Estimates, from a fitted model

# ML-estimated bulk modulus K [gigapascals]; ML-estimated formation enthalpy [eV/atom]; ML-estimated highest phonon frequency [cm⁻¹]; ML-estimated mean atomic volume [Å³]; ML-estimated polycrystalline Young's modulus [GPa]
R-3m GdBe2Al4Au | 103 -0.42 497 16.23 160
Rb5Na3Sb2Te3S4 | 16.1 -1.03 300 34.5 21
Ce2PtGa8 | 87 -0.61 250 19.49 120
CsNaO | 29.3 -1.33 341 21.7 32
GdNd3S6 | 79 -2.36 328 23.3 90
Cu6Ag3SbO10 | 107 -0.77 656 12.11 80
SiRuP | 184 -0.62 514 14.24 290
C5P6 | 19.9 0.39 1391 16.89 36
YIr2B2C | 240 -0.59 1246 12.44 190
Zr2AlN | 157 -1.22 524 16.01 240
Al5Pt | 117 -0.47 397 16.45 160
GaPt2C | 200 -0.12 692 13.21 160
Yb3Ga6Sb2P7 | 74 -0.73 363 22.0 90
Sr0.67La0.33FeO2.833 | 150 -2.57 679 12.29 200
Pbca MgP | 62 -0.67 405 19.64 90
P21/c NaSb0.97P0.03 | 20.8 -0.33 225 29.7 24
CoBi1.6Y0.4MnO6 | 125 -1.77 669 11.99 140
BaTiSiO5 | 106 -3.32 1051 13.19 160
H2MoNiO5 | 61 -1.52 2256 10.79 77
AsCeIr | 114 -1.12 244 20.4 130
SrEu2Se3O7 | 66 -2.21 703 16.31 76
Cs5Ba2SnBr11 | 12.4 -2.00 157 41.6 16
CdTe0.3S0.7 | 56 -0.68 286 27.3 46
Cr3Se2 | 79 -0.46 277 16.10 100
Ba2LaSr3O7 | 82 -3.11 517 18.63 110
Al0.05Ga0.95AsO4 | 38.6 -1.83 984 13.59 57
K2IrO3 | 58 -1.37 626 16.15 65
potassium tetrabromoaluminate | 10.1 -1.67 388 34.7 13
Mn3In2O8 | 182 -1.95 717 11.18 180
Pb7Rh3 | 83 -0.14 172 22.5 77
S6Eu5Sn9 | 42.6 -1.19 229 26.6 63
Sr2.47Ni0.987Fe0.01Mn0.002C0.531O6 | 91 -2.28 1207 13.40 100